Surrogate-model predictions

Compound, Functional, Work of separation [J/m^2]
LuN (100) on top of BaTiF6 (10-10), ML-predicted r²SCAN+rVV10, 0.77
Pm-3m LuMg(100) on Pm-3m PdCu3(110), ML-predicted r²SCAN+rVV10, 3.77